| Crystal | Symmetry | Method | Heat of formation [eV/atom] |
|---|---|---|---|
| NaAu4In2 | I4/mmm | ML-DFT-r2SCAN | -0.26 |